Values estimated by a neural network for materials that may not exist (not simulated directly)

Compound	Symmetry	System	Functional	Remark	Formation energy in the 0 charge state with the Fermi level at the valence band maximum [eV]
Tl3SbS3	R3m	F on S's site, in the growth that favours it most	ML-r2SCAN+rVV10 with HSE06 band edges	further charges may be stable	1.24
Cu₂CdSnSe₂S₂	Fmm2, No. 42	In replacing Cd (In_Cd), in the growth that favours it most	ML-r2SCAN with HSE06 band edges	further charges may be stable	0.56
ZnPdF₆	R-3, No. 148	H interstitial defect (Hᵢ), in the growth that favours it most	ML-r2SCAN with HSE06 band edges	further charges may be stable	0.94
LaAl₇O₁₂	R-3, No. 148	Sc replacing La (Sc_La), in the growth that favours it most	ML-r2SCAN with HSE06 band edges	further charges may be stable	1.81
BaThTe₃	Pnma, No. 62	P replacing Te (P_Te), in the growth that favours it most	ML-r2SCAN+rVV10 with HSE06 band edges	further charges may be stable	1.30
Bi₆HfO₈(AsO₄)₂	C2, No. 5	Dy replacing Hf (Dy_Hf), in the growth that favours it most	ML-r2SCAN with HSE06 band edges	further charges may be stable	1.58
MgZnNiPtS₄	P1, No. 1	missing Zn atom (V_Zn), in the growth that favours it most	ML-r2SCAN+rVV10 with HSE06 band edges	further charges may be stable	1.63
MgBi₂O₄	P4₂/mbc, No. 135	Bi on the Mg site (Bi_Mg), in the growth that favours it most	ML-r2SCAN with HSE06 band edges	further charges may be stable	2.09